Estimates for ideal, clean interfaces

{"compound": "B20 PdGa(110)/monoclinic ZrTe3(001) interface", "method": "ML-predicted r²SCAN+rVV10", "W_sep [J m-2]": 1.14}
{"compound": "I4/mcm Ir3Si(101) on Pm-3m MgAg(110)", "method": "ML-predicted r²SCAN+rVV10", "W_sep [J m-2]": 3.38}
{"compound": "orthorhombic FeB(001)/cubic TiC(100) interface", "method": "ML-predicted r²SCAN+rVV10", "W_sep [J m-2]": 3.01}
{"compound": "Pm-3m NbIr3(100) on R-3c Ni3C(10-14)", "method": "ML-predicted r²SCAN+rVV10", "W_sep [J m-2]": 4.93}
{"compound": "P4/mmm TiAl(001) on P-3m1 AgScSe2(0001)", "method": "ML-predicted r²SCAN+rVV10", "remark": "this method failed a lab check: work of separation", "W_sep [J m-2]": 2.32}
{"compound": "C15 NdPt2(111)/rhombohedral NaYS2(10-14) interface", "method": "ML-predicted r²SCAN+rVV10", "remark": "this method failed a lab check: work of separation", "W_sep [J m-2]": 1.23}
{"compound": "Fm-3m VH2(111) on P213 CoSi(111)", "method": "ML-predicted r²SCAN+rVV10", "W_sep [J m-2]": 3.37}
{"compound": "Pm-3m TbMg(100) on P63mc BeO(10-10)", "method": "ML-predicted r²SCAN+rVV10", "remark": "this method failed a lab check: work of separation", "W_sep [J m-2]": 1.41}
{"compound": "hexagonal LaCu2(10-11)/tetragonal Nb4N5(100) interface", "method": "ML-predicted r²SCAN+rVV10", "W_sep [J m-2]": 2.36}
{"compound": "cubic InP(100)/monoclinic Gd3BiO3(100) interface", "method": "ML-predicted r²SCAN+rVV10", "W_sep [J m-2]": 1.06}
{"compound": "MAX-phase Ti2AlN(0001)/cubic ScAl3(100) interface", "method": "ML-predicted r²SCAN+rVV10", "W_sep [J m-2]": 3.96}
{"compound": "hexagonal Mg(10-10)/fcc Pd(100) interface", "method": "ML-predicted r²SCAN+rVV10", "W_sep [J m-2]": 3.98}
{"compound": "bcc Nb(110)/tetragonal K2MgH4(001) interface", "method": "ML-predicted r²SCAN+rVV10", "remark": "this method failed a lab check: work of separation", "W_sep [J m-2]": 0.55}
{"compound": "Cc Cu2GeSe3(010) on Cc Cu2SiSe3(010)", "method": "ML-predicted r²SCAN+rVV10", "W_sep [J m-2]": 1.08}
{"compound": "fcc Al(111)/rhombohedral MgAl2Se4(0001) interface", "method": "ML-predicted r²SCAN+rVV10", "remark": "this method failed a lab check: work of separation", "W_sep [J m-2]": 0.26}
{"compound": "trigonal TiSe2(0001)/tetragonal Mo5Si3(101) interface", "method": "ML-predicted r²SCAN+rVV10", "W_sep [J m-2]": 1.77}
{"compound": "P-421c Pd4S(110) on P4/mmm K2PdCl4(100)", "method": "ML-predicted r²SCAN+rVV10", "remark": "this method failed a lab check: work of separation", "W_sep [J m-2]": 0.88}
{"compound": "hexagonal VP(10-10)/orthorhombic PtO2(010) interface", "method": "ML-predicted r²SCAN+rVV10", "remark": "this method failed a lab check: work of separation", "W_sep [J m-2]": 3.71}
{"compound": "Cmcm ScGe(111) on Im-3m K(100)", "method": "ML-predicted r²SCAN+rVV10", "W_sep [J m-2]": 0.66}
{"compound": "cubic LaRh2(110)/cubic BP(110) interface", "method": "ML-predicted r²SCAN+rVV10", "remark": "this method failed a lab check: work of separation", "W_sep [J m-2]": 2.94}
{"compound": "orthorhombic ZrSi(010)/tetragonal SnO(001) interface", "method": "ML-predicted r²SCAN+rVV10", "remark": "this method failed a lab check: work of separation", "W_sep [J m-2]": 1.36}
{"compound": "L12 ScRh3(100)/cubic Cu3TaS4(100) interface", "method": "ML-predicted r²SCAN+rVV10", "remark": "this method failed a lab check: work of separation", "W_sep [J m-2]": 1.89}
{"compound": "cubic Mo3Si(111)/β-YSF(0001) interface", "method": "ML-predicted r²SCAN+rVV10", "remark": "this method failed a lab check: work of separation", "W_sep [J m-2]": 1.46}
{"compound": "L12 ScRh3(110)/rhombohedral NaInSe2(01-12) interface", "method": "ML-predicted r²SCAN+rVV10", "remark": "this method failed a lab check: work of separation", "W_sep [J m-2]": 2}